Formula; Space group; System; Theory; Remark; Result
CaB4O7; Pmn21; Si on B's site, in the growth that favours it most; ML-r²SCAN with HSE06 band edges; further charges may be stable; formation energy with Fermi level in mid gap 1.83 eV
Ca2CrTaO6; P21/m; -; ML-r²SCAN+U; -; bulk modulus 182 GPa
amorphous (WO3)0.506(SnO2)0.345(P2O5)0.149; -; -; ML-r²SCAN with HSE06's shift; "a learned potential made the glass; this method failed a lab check"; estimated Tauc gap 4.09 eV
Ba24Hf2Ga8Ag3; P-42m; -; ML-r²SCAN, quasi-harmonic to first order; -; mean linear thermal expansion at 300 K by r2SCAN 18.0 10⁻⁶/K
KTlGa2I4; P2/m; (10-1) face; ML-r²SCAN+rVV10; -; surface energy 0.20 J/m²
HfHOBr; R3m; -; ML-r²SCAN+rVV10; -; estimated band gap 3.58 eV
AlGaN2(10-10)–Zr5Si3 interface; -; -; ML-r2SCAN; -; interface energy 0.75 J/m²
SrZn2As2(10-11) (P-3m1) covered by Al(111) (Fm-3m); -; -; ML-r²SCAN+rVV10 with HSE06 band edges; this method failed a lab check; electron barrier 0.72 eV
AgCaInF6; P-31c; -; ML-r2SCAN; -; electronic permittivity 2.27
thallium trichlorostannate; P21/c; (10-2) face, from the bulk band edges; ML-HSE06; -; ionization energy 6.48 eV
LaTiSbS6; P21/c; -; ML-HSE06; -; estimated band gap 1.47 eV
AuGeBi; C2; (101) face; ML-r2SCAN; -; work function 4.33 eV
GeFeGaS4; P4122; -; ML-HSE06; -; estimated band gap 0.41 eV
PbCZrO4; P212121; -; ML-r2SCAN; without LO-TO splitting; highest zone-center phonon 1481 cm⁻¹
Ba4As2Se; P1; -; ML-r2SCAN; -; formation energy -1.64 eV per atom
orthorhombic perovskite-structured NaTaO3(001)/K(110) interface; -; -; ML-r²SCAN+rVV10; this method failed a lab check; work of separation 0.67 J/m²
Cu2ZnSiTe2S2; C2; -; ML-r2SCAN; -; electronic permittivity by r2SCAN 8.8
As7Si9; P-1; -; ML-r2SCAN; -; formation energy -0.07 eV per atom
Mg2Bi2O5; P21/m; -; ML-HSE06; -; electronic permittivity 4.39
PbHf0.25Ge0.75O3/KNbO3, strained to CaTiO3 (001); -; -; an ML model of a dielectric-dependent hybrid + spin-orbit coupling; this method failed a lab check; hole barrier from the first layer into the second 0.92 eV
ZrO2(110) (polar orthorhombic hafnia type)/Al3Sc(111) interface; -; -; ML-r²SCAN+rVV10; this method failed a lab check; work of separation 1.53 J/m²
samarium orthotantalate; P6422; at 300 K; ML-r2SCAN; -; isotopically pure lattice thermal conductivity 4.1 W/(m K)
Fr2NaScF6; Fm-3m; -; ML-HSE06; -; electronic permittivity 2.33
amorphous Ti55Se45 (at.%); -; -; ML-r²SCAN with HSE06's shift; "a learned potential made the glass; this method failed a lab check"; estimated Tauc gap 2.52 eV